Output of a DFT surrogate for known or invented materials (not first-principles results).

[ML-r2SCAN+rVV10] SnSr2GeSe5 (space group Cmc2_1, orthorhombic): lowest plasma frequency = 0.94 eV
[ML-r2SCAN] Ti2Sc16Hf6C12N3O9 (space group P3m1, trigonal): volume = 11.9 Å³/atom
[ML-r2SCAN] YAg3Sc2S6 (space group C2/m): highest phonon frequency = 369 cm-1
[ML-r2SCAN] ScNiAs (space group I41md): absorption of a small sphere in water (700 to 1350 nm) = 5.71 μm²/μm³
[ML-r2SCAN] InGa(RhO3)2 (space group P21/c): volume = 10.6 Å³/atom
[ML-r2SCAN] Pb2NiSrF12 (space group R-3, rhombohedral): distance to the next valence band of its spin = 0.001 eV
[ML-r2SCAN] Mn4TiScC4 (space group R-3m, rhombohedral): resistivity times mean free path along best axis = 18.1 ×10⁻¹⁶ Ω m²
[ML-r2SCAN+rVV10] F19H13N3 (space group P-1, triclinic): electron density of states mass = 11.1 m_e
[ML-r2SCAN+rVV10 with HSE06 band edges] hexagonal AlN(11-20) contacted by hexagonal WC(10-10), coincidence cell 3 (remark: this method failed a lab check): hole barrier = 3.01 eV
[ML-r2SCAN] ScRu2MnB2 (space group Cmmm): interband ε2 (0.5 eV) = 47
[ML-r2SCAN] Fe3Cu2Au3 (space group P312): reflectance (450 nm) = 54.7 %
[ML-r2SCAN+rVV10 shifted to the HSE06 gap] ordered Cs0.5Rb2Na0.5Sb (space group P-6m2, hexagonal): refractive index at 589 nm = 2.87